Predictions of a model fitted to DFT for known or invented materials (not first-principles results).

| compound | space group | theory | estimated band gap [eV] |
|---|---|---|---|
| tetragonal Yb2S | P4/nmm | ML-HSE | 0.00 |
| rhombohedral FrCrC2O6 | R-3 | ML-HSE | 4.62 |
| Rb2KCd2Cl7 | I4/mmm | ML-DD-r2SCANH with r2SCAN's spin-orbit coupling | 5.96 |
| Mg3Sc2Si3O12 | P1 | ML-HSE | 6.70 |
| tetragonal CuSrGeS4 | P42/mnm | ML-HSE | 0.40 |
| orthorhombic InHg2CuTe4 | Pmn21 | ML-HSE | 0.52 |
| triclinic Ga31SbO48 | P1 | ML-HSE | 2.14 |
| Na3InP2 | I-42d | ML-DD-RSH-CAM with spin-orbit coupling | 1.79 |